P42/mnm CoF2(100) on I4/mmm Bi2O2Te(112); ML-r2SCAN+rVV10 with HSE06 band edges; valence band step from the substrate to the film: -2.3 eV
Ba<sub>3</sub>Si<sub>2</sub>As<sub>4</sub> (C2/c); ML-r2SCAN+rVV10; isotropic average of the lattice thermal conductivity tensor at 300 K without isotopic disorder (phonon Boltzmann equation, r2SCAN meta-GGA): 1.4 W/(m K)
AgPSe<sub>2</sub> (R-3), neutral selenium monovacancy (V<sub>Se</sub>), Se-rich chemical potentials; ML-r²SCAN; E<sub>f</sub>: 1.3 eV
palladium (Pd), dilute Cu impurity; ML-r²SCAN; solution enthalpy referenced to the pure solute element: -0.2 eV
Si(100)–Hf<sub>2</sub>Pd interface; ML-r2SCAN with HSE06 band edges (remark: this method failed a lab check); n-type Schottky barrier height: 0.3 eV
Sc<sub>2</sub>VTe (P4/mmm); ML-r²SCAN; plasma frequency: 2.4 eV
K<sub>15</sub>Na<sub>3</sub>SrF<sub>20</sub> (I-4); ML-HSE; high-frequency dielectric constant: 1.9
Ge<sub>12</sub>Si<sub>12</sub>O<sub>47</sub>Te (P1); ML-r²SCAN; enthalpy of formation: -2.3 eV atom⁻¹
CsTl<sub>2</sub>NbS<sub>4</sub> (I-42m), lead-on-thallium substitution (Pb<sub>Tl</sub>), at the allowed chemical potentials that minimize its formation energy; ML-r2SCAN+rVV10 with HSE06 band edges (remark: further charges may be stable); E<sub>form</sub> (E<sub>F</sub> at midgap): 0.5 eV
GaSb(110)–HfH<sub>2</sub> interface; ML-r²SCAN; interface energy: 1.0 J m-2
TaSe<sub>2</sub>/monolayer SnS<sub>2</sub> junction; ML-r2SCAN+rVV10 with HSE06 band edges (remark: this method failed a lab check); n-type Schottky barrier height: 0.7 eV
Ra2NiH6 (Cmce); ML-r²SCAN; enthalpy of formation: -0.4 eV atom⁻¹
Ca<sub>2</sub>Pt<sub>8</sub>Ge(140) (Amm2); ML-r²SCAN; work function: 4.5 eV
AlTaO4 (C2/m), at 300 K; ML-r²SCAN; κ<sub>L</sub> (isotopically pure): 18 W/(m K)
Ra<sub>2</sub>ZrO<sub>4</sub> (I4/mmm), oxygen monovacancy (V<sub>O</sub>); ML-HSE (remark: further charges may be stable); (+/0) charge transition level above the VBM: 4.1 eV
Ta<sub>5</sub>TiSn<sub>2</sub>SbO<sub>18</sub> (P1), tantalum antisite on the antimony site (Ta<sub>Sb</sub>), at the allowed chemical potentials that minimize its formation energy; ML-r2SCAN with HSE06 band edges (remark: further charges may be stable); E<sub>form</sub> (E<sub>F</sub> at midgap): 2.1 eV
Sb(0001)/monolayer BiOCl junction; ML-r2SCAN+rVV10; ideal work of separation (unrelaxed): 0.2 J m-2
PdCaMnF6 (P-1); ML-r2SCAN+U; predicted band gap: 1.2 eV
InGa5N4 (R-3m); ML-r²SCAN; predicted band gap: 0.0 eV
HfMn<sub>6</sub>P<sub>6</sub> (P6/mmm); ML-GGA-PBEsol; room-temperature resistivity: 87 μΩ-cm
Sc<sub>2</sub>RuGe(111) (P4/mmm); ML-r²SCAN; work function: 3.9 eV
polar orthorhombic hafnia-type ZrO<sub>2</sub>(210)/Bi(0001) interface; ML-r2SCAN+rVV10 with HSE06 band edges; n-type Schottky barrier height: 2.2 eV
Zn<sub>7</sub>In<sub>16</sub>VO<sub>32</sub> (P-43m); ML-r²SCAN; predicted band gap: 0.0 eV
Hf<sub>2</sub>Zr<sub>5</sub>BiSb<sub>4</sub> (P3m1); ML-HSE; predicted band gap: 0.0 eV